## YPt₂Zn₃ in P6/mmm, #191
ML-r²SCAN results
longitudinal sound velocity: 4.37 km s⁻¹